Surrogate-model predictions

surrogate hybrid DFT (HSE06) predicts that Si on Al's site next to Ta on Al's site in zinc-blende AlAs (F-43m) has a binding energy (Si_Al^+ + Ta_Al^0 -> (Si_Al–Ta_Al)^+, positive if bound) of 0.13 eV.
surrogate hybrid DFT (HSE06) gives a N_i-As_Hf pair in HfO2 (hafnium oxide) (Pca2_1) (remark: shallow levels aren't counted) a charge-state transition level (2+/0) under the CBM of 3.73 eV.
ML-hybrid DFT (HSE06) gives a C_i-Ge_C pair in 4H-SiC a binding energy (Ge_C^0 + C_i^2- -> (Ge_C–C_i)^2-, positive if bound) of 0.08 eV.
surrogate hybrid DFT (HSE06) gives a Na_Zr-Be_Zr pair in m-ZrO2 (remark: shallow levels aren't counted) a charge-state transition level (-/3-) referenced to the VBM of 1.71 eV.
ML-hybrid DFT (HSE06) gives a pair made of the vanadium interstitial and Ga replacing Si in low quartz (SiO2) (remark: shallow levels aren't counted) a charge-state transition level (2+/+) under the CBM of 7.66 eV.
ML-estimated hybrid DFT (HSE06) predicts that a Fe_i-Be_i pair in corundum (Al2O3) has a binding energy (Be_i^0 + Fe_i^0 -> (Be_i–Fe_i)^0, positive if bound) of 0.75 eV.
estimated hybrid DFT (HSE06) predicts that a Ni_i-Li_Al pair in AlN (aluminum nitride) (remark: shallow levels aren't counted) has a charge-state transition level (-/2-) referenced to the VBM of 4.04 eV.
ML-predicted hybrid DFT (HSE06) predicts that an In_Zr-B_Zr pair in ordered Hf0.5Zr0.5O2 (Pc) (an ordered alloy) has a binding energy (B_Zr^3- + In_Zr^- -> (B_Zr–In_Zr)^4-, positive if bound) of -0.05 eV.
ML-estimated hybrid DFT (HSE06) predicts that interstitial Cr next to interstitial Si in diamond cubic Si (Fd-3m) has a binding energy (neutral pair from neutral constituents, positive if bound) of 2.28 eV.
ML-predicted DFT (r2SCAN) gives V_La-mediated Ta_La diffusion in hexagonal La2O3 (P-3m1) (q = -3) a migration barrier of 1.92 eV.
surrogate hybrid DFT (HSE06) predicts that a C_i-Zn_Ge pair in Ge has a binding energy (Fermi level at the conduction band minimum, positive if bound) of 0.42 eV.
surrogate hybrid DFT (HSE06) gives a Si_Ga-Na_Ga pair in GaN (gallium nitride) a binding energy (Fermi level in the middle of the gap, positive if bound) of 1.12 eV.